{"formula": "triclinic YScFeGe2", "sg": "P1", "xc": "ML-DFT (r2SCAN)", "plasma frequency ωp [eV]": 1.17}